Machine-learning estimates, not calculations

Formula; Theory; Remark; Result
Ca(001) on cubic perovskite-structured KMgF3(110); ML-predicted r2SCAN+rVV10; this method failed a lab check: a work of adhesion's change between two substrates; interface separation energy 0.62 J m⁻²
Cmce Ga(111) on Pnma ThSe2(101); ML-predicted r2SCAN+rVV10; this method failed a lab check: work of separation; work of separation per unit area 0.67 J m⁻²
Pmmn TaNi3(001) on R-3 MgPdF6(0001); ML-predicted r2SCAN+rVV10; this method failed a lab check: work of separation; work of separation per unit area 3.35 J m⁻²
ZrSi2(001) [Cmcm]/Rh2P(110) [Fm-3m]; ML-predicted r2SCAN+rVV10; -; work of separation per unit area 3.46 J m⁻²